Estimates, from a fitted model

Typical ML-estimated enthalpy of formation ΔH_f of cubic Sm$_{1.75}$Bi$_{0.25}$Ir$_{2}$O$_{7}$ (Fd-3m, #227): -2.2 eV atom⁻¹

It is known that CaMg(GeO3)2 has an ML-estimated formation enthalpy of -2.6 eV/atom.